Calculated results with some random noise added

According to approximate HSE06, the W_Hf–V_O complex in monoclinic HfO2 (space group P21/c) has a binding energy of the complex (W_Hf[0] + V_O[0] -> (W_Hf–V_O)[0], > 0 is attractive) of 1.04 eV.
At the approximate HSE06 level, the B_Be–V_Be complex in wurtzite BeO (remark: some electrons of B_Be–v_Be(-5) may be the host's own; B_Be–v_Be(-5) may not be converged) shows a (3-/5-) level's depth below the conduction band minimum of 0.05 eV.
According to approximate HSE06, the C_O–Si_Zr complex in monoclinic ZrO2 has a (2+/2-) level relative to the valence band maximum of 3.65 eV.
At the approximate HSE06 level, the Ga_Si–Ti_Si complex in 4H-SiC (space group P63mc) shows a binding energy of the complex (Ga_Si[-] + Ti_Si[0] -> (Ga_Si–Ti_Si)[-], > 0 is attractive) of 0.59 eV.
According to approximate r2SCAN, S migration by the interstitial mechanism in GaN (space group P63mc) (wurtzite, charge 0) has a migration energy in the (0 0 1) plane of 1.54 eV.
At the approximate HSE06 level, the Ca_Ga–In_Ga complex in monoclinic Ga2O3 shows a binding energy of the complex (Fermi level at the host's own trapped hole's level, > 0 is attractive) of 0.31 eV.
According to approximate HSE06, the Ga_Si–S_Si complex in diamond cubic Si has a (+/0) level relative to the valence band maximum of 1.44 eV.
At the approximate HSE06 level, the Al_Mg–F_O complex in MgO (space group Fm-3m) shows a binding energy of the complex (Al_Mg[+] + F_O[+] -> (Al_Mg–F_O)[2+], > 0 is attractive) of -0.61 eV.
According to approximate HSE06, the F_O–Ga_Al complex in theta-Al2O3 has a (+/-) level's depth below the conduction band minimum of 1.05 eV.
At the approximate HSE06 level, the Si_N–Si_N complex in beta-Si3N4 (space group P63/m) (remark: Si_N–Si_N(-4) may not be converged; some electrons of Si_N–Si_N(-4) may be the host's own) shows a (2-/4-) level's depth below the conduction band minimum of 0.8 eV.
At the approximate HSE06 level, the Al_Ti–Mg_Ti complex in rutile (TiO2) (remark: sensitive to the host's soft mode) shows a binding energy of the complex (Al_Ti[-] + Mg_Ti[2-] -> (Al_Ti–Mg_Ti)[3-], > 0 is attractive) of 0.12 eV.
At the approximate HSE06 level, the Ga_As–V_As complex in zinc-blende GaAs (remark: Ga_As–v_As can rearrange into a lower defect; v_As can rearrange into a lower defect) shows a binding energy of the complex (neutral defects, > 0 is attractive) of 1.47 eV.
At the approximate HSE06 level, the V_N–H_i complex in Si2N2O (space group Cmc21) (remark: v_N–H_i can rearrange into a lower defect; v_N(+3) can rearrange into a lower defect; v_N can rearrange into a lower defect) shows a binding energy of the complex (EF at the VBM, > 0 is attractive) of -1.19 eV.
According to approximate r2SCAN, Ti migration by the vacancy mechanism in Cu (space group Fm-3m) (fcc, on Cu's site, paired with a vacancy of Cu) has a migration barrier for 3D diffusion of 0.06 eV.
At the approximate r2SCAN level, diffusion of interstitial P in ordered ferroelectric Hf0.5Zr0.5O2 (-1 charge state) shows a migration energy along [0 0 1] of 0.58 eV.
According to approximate HSE06, the Zn_Cu–H_i complex in Cu2O (space group Pn-3m) has a (0/-) level relative to the valence band maximum of 1.45 eV.
At the approximate HSE06 level, H migration by the interstitial mechanism in C (space group Fd-3m) (diamond-cubic, charge -1) shows a migration barrier for 3D diffusion of 2.71 eV.
According to approximate HSE06, the Al_Si–As_Si complex in α-quartz SiO2 has a (+/0) level relative to the valence band maximum of 0.81 eV.
At the approximate HSE06 level, diffusion of interstitial Pd in zinc-blende BAs (neutral) shows a migration barrier for 3D diffusion of 1.11 eV.
According to approximate HSE06, the V_O–V_O complex in zincite (ZnO) (remark: v_O–v_O(+4) may not be converged) has a (4+/2+) level's depth below the conduction band minimum of 1.22 eV.
According to approximate HSE06, Mg on Al's site next to a vacancy of Al in wurtzite AlN (space group P63mc) (remark: Mg_Al–v_Al(+2) can rearrange into a lower defect; the host may rearrange around Mg_Al–v_Al(+2); Mg_Al–v_Al can rearrange into a lower defect) has a (2+/0) level relative to the valence band maximum of 0.82 eV.
At the approximate HSE06 level, a V_W center in 2H-WSe2 (space group P63/mmc) (remark: at or just beyond a band edge in HSE06) shows a (+/0) level relative to the valence band maximum of -0.08 eV.
At the approximate HSE06 level, Re on W's site next to a vacancy of S in 2H-WS2 (space group P63/mmc) (remark: the donor level of Re_W is probably too deep) shows a binding energy of the complex (neutral defects, > 0 is attractive) of 1.18 eV.
According to approximate HSE06, F on O's site next to N on O's site in bixbyite In2O3 (space group Ia-3) has a (2+/+) level relative to the valence band maximum of 1.43 eV.